Estimates only: a machine-learned model predicted what each named method would give, and no value below is a calculation or measurement. Some random noise has been added.

According to estimated r2SCAN meta-GGA, the relaxed work of separation for NbN (001) (rock salt structure) coated with Cr (110), with 5.2 S atoms per square nanometre at the boundary (remark: not checked against measurements) equals about 0.57 J/m².
In the case of Au (001) on TaB (101) (CrB structure) with 6.4e14 Mn atoms per square centimetre trapped beneath the film (remark: not checked against measurements), the work of separation after relaxation from estimated r2SCAN meta-GGA is 3.1 J/m².
The estimated r2SCAN meta-GGA result for the segregation energy (negative when the best interface site is more stable than a site inside the semiconductor) of an interface between TaB (relaxed from COD 2310099) and Si (110) containing one Se atom in place of a host Si atom (remark: an idealized interface) is -2.2 eV.
The table lists the estimated HSE06 hybrid DFT binding energy (positive if they attract) (between neutral defects) for the Cu_Mg–Li_i complex in B1 MgO as 6.0 eV.
For the Ir (111)/B-terminated VB2 (0001) (aluminium diboride structure) stack with 5.6e14 Cl atoms per square centimetre between the layers (remark: not checked against measurements), estimated r2SCAN meta-GGA gives the relaxed separation work (lower of the values for leaving the impurity on the film or on the substrate) as 0.1 J/m².
For the relaxed adhesion energy (work per area to split the interface, minimized over which surface keeps the impurity) for Bi (0001)/NiSi2 (110) (fluorite structure) with 12.2 atoms of H per square nanometre between film and substrate (remark: this method has passed no lab check, and failed one on pairs that react), the estimated r2SCAN+rVV10 value is 0.5 J/m².
For an extra O atom between lattice sites held at a cluster of four N substituted next to a vacancy in diamond cubic Si (Fd-3m), we find the estimated HSE06 hybrid DFT incremental binding energy (separate cluster and interstitial minus the combined complex, all neutral) to be -1.1 eV.
